amorphous Ga0.15Ge0.21Te0.18Se0.46 was studied in ML-r2SCAN with HSE06's shift (remark: a learned potential made the glass; this method failed a lab check), where its estimated Tauc gap energy ET equals 1.1 eV.
amorphous Sb0.21Te0.28Se0.51 was studied in ML-r2SCAN with HSE06's shift (remark: a learned potential made the glass; this method failed a lab check), where its estimated Tauc gap energy ET equals 0.9 eV.
amorphous Al0.6Si0.17Ge0.15La0.08O1.66 was studied in ML-r2SCAN with HSE06's shift (remark: a learned potential made the glass; this method failed a lab check), where its estimated Tauc gap energy ET equals 5.7 eV.
amorphous Ge0.24Se0.47S0.29 was studied in ML-r2SCAN with HSE06's shift (remark: a learned potential made the glass; this method failed a lab check), where its estimated Tauc gap energy ET equals 2.0 eV.
amorphous In0.33W0.19Se0.3S0.18 was studied in ML-r2SCAN with HSE06's shift (remark: a learned potential made the glass; this method failed a lab check), where its estimated Tauc gap energy ET equals 1.3 eV.
amorphous zirconium hafnium aluminum oxynitride (Hf/(Zr+Hf+Al) = 0.2, Al/(Zr+Hf+Al) = 0.12, N/(N+O) = 0.76) was studied in ML-r2SCAN with HSE06's shift (remark: a learned potential made the glass; this method failed a lab check), where its estimated Tauc gap energy ET equals 2.8 eV.
Within ML-r2SCAN with HSE06's shift, amorphous Al0.64In0.36O1.5 (remark: a learned potential made the glass; this method failed a lab check) is found to have an estimated Tauc gap energy ET of 3.5 eV.
amorphous Zr52Si32Ti16 oxide was studied in ML-r2SCAN with HSE06's shift (remark: a learned potential made the glass; this method failed a lab check), where its estimated Tauc gap energy ET equals 4.5 eV.
Within ML-r2SCAN with HSE06's shift, amorphous Si79Fe21 oxynitride with 68% N (remark: a learned potential made the glass; this method failed a lab check) is found to have an estimated Tauc gap energy ET of 3.8 eV.
Within ML-r2SCAN with HSE06's shift, amorphous Hf0.46Si0.33Ti0.21O2 (remark: a learned potential made the glass; this method failed a lab check) is found to have an estimated Tauc gap energy ET of 4.4 eV.
amorphous Te0.88Ti0.12O2 was studied in ML-r2SCAN with HSE06's shift (remark: a learned potential made the glass; this method failed a lab check), where its estimated Tauc gap energy ET equals 3.5 eV.
Within ML-r2SCAN with HSE06's shift, amorphous W0.67Sn0.17B0.16O2.59 (remark: a learned potential made the glass; this method failed a lab check) is found to have an estimated Tauc gap energy ET of 4.1 eV.